Estimated by a model fitted to DFT

A Te-on-Si substitution adjacent to an As-on-Si substitution in 4H-carborundum was studied in ML-HSE06 (remark: shallow levels aren't counted), where its donor level (+/0) above Ev equals 3.08 eV.
Within ML-estimated r²SCAN, Cr interstitial migration in monoclinic hafnium zirconate (HfZrO4) in Pc (ordered ferroelectric, 1+ charge state) is found to have a migration barrier of 2.18 eV.
Interstitial Cr adjacent to interstitial C in wurtzite zinc monoxide was studied in ML-estimated HSE06, where its pair binding energy (Fermi level at the valence band maximum, positive if bound) equals -2.02 eV.
A Sn-on-Zr substitution adjacent to a N-on-O substitution in baddeleyite (zirconium oxide) was studied in estimated HSE06, where its pair binding energy (N_{O}²⁺ + Sn_{Zr}⁰ ⇌ (N_{O}–Sn_{Zr})²⁺, positive if bound) equals 0.47 eV.
Within surrogate HSE06, a S-on-O substitution adjacent to a Ca-on-Y substitution in cubic yttrium(III) oxide is found to have a pair binding energy (Ca_{Y}⁻ + S_{O}⁰ ⇌ (Ca_{Y}–S_{O})⁻, positive if bound) of 0.29 eV.
Within ML-HSE06, interstitial Cr adjacent to a Ga-on-Si substitution in zincblende SiGe (an ordered alloy) is found to have a pair binding energy (neutral pair from neutral constituents, positive if bound) of 1.31 eV.
Within ML-predicted HSE06, a Sc-on-Hf substitution adjacent to a Mo-on-Hf substitution in o-hafnium dioxide in Pca2_1 (remark: shallow levels aren't counted) is found to have a triple acceptor level (2-/3-) above Ev of 5.33 eV.
A N-on-O substitution adjacent to a Mg-on-Sn substitution in rutile tin(IV) oxide was studied in surrogate HSE06, where its pair binding energy (Mg_{Sn}⁺ + N_{O}⁴⁺ ⇌ (Mg_{Sn}–N_{O})⁵⁺, positive if bound) equals 3.57 eV.
A Re-on-Hf substitution adjacent to a C-on-Hf substitution in tetragonal hafnium(IV) silicate (HfSiO4) in I4_1/amd was studied in estimated HSE06, where its pair binding energy (C_{Hf}²⁻ + Re_{Hf}²⁻ ⇌ (C_{Hf}–Re_{Hf})⁴⁻, positive if bound) equals 0.72 eV.
A substitutional O dopant adjacent to a substitutional Au dopant in diamond cubic elemental silicon was studied in ML-estimated HSE06 (remark: shallow levels aren't counted), where its donor level (+/0) above Ev equals 0.52 eV.
A Zr-on-Si substitution adjacent to a Na-on-Si substitution in beta-trisilicon tetranitride in P6_3/m was studied in ML-predicted HSE06 (remark: shallow levels aren't counted), where its double acceptor level (-/2-) above Ev equals 2.27 eV.
Within estimated r²SCAN, W migration by the interstitial mechanism in Ga2O3 in C2/m (β-phase, charge +3) is found to have a migration barrier of 1.53 eV.
A N-on-O substitution adjacent to an Al-on-Si substitution in α-quartz silicon(IV) oxide was studied in ML-estimated HSE06 (remark: shallow levels aren't counted), where its double donor level (2+/+) above Ev equals 0.9 eV.
C-vacancy-assisted migration of C-site H in cubic carbon (C) in Fd-3m (diamond-cubic, 1- charge state) was studied in ML-predicted r²SCAN, where its migration barrier equals 4.87 eV.
Within estimated HSE06, a Ti-on-In substitution adjacent to a Cd-on-In substitution in zincblende indium monophosphide is found to have a pair binding energy (neutral pair from neutral constituents, positive if bound) of 1.37 eV.
Zr on Al's site next to interstitial C in wurtzite AlN in P63mc was studied in estimated HSE06, where its pair binding energy (Fermi level in the middle of the gap, positive if bound) equals 0.85 eV.